Pd₄NiAl₃ [P4/mmm, #123] was studied in ML-r²SCAN, where its unscreened plasma frequency equals 5.05 eV.
Within ML-r²SCAN, Ni and Sb on each other's sites in CaY₁₀NiSb₇ [P-62m, #189] (charge: 0) is found to have a formation energy of a pair of neighbouring anti-site defects of 1.74 eV.